Surrogate-model predictions

ZrO2 (P21/c), diffusing Al interstitials in charge state +3, monoclinic by ML-estimated r2SCAN -> migration barrier 2.21 eV